1. Li10Tb2Nd5Bi3Pd5 (C2, #5): ML-r2SCAN ρ(300 K) 94 μΩ-cm
2. CuPtSi2 (P2_1/m, #11): ML-PBEsol + spin-orbit coupling ρ(300 K) 23.0 μΩ-cm
3. Dy2MnCu4Ni (P2_1, #4): ML-r2SCAN ρ(300 K) 51 μΩ-cm
4. PrIr2Si2 (I4/mmm): ML-r2SCAN ρ(300 K) 18.0 μΩ-cm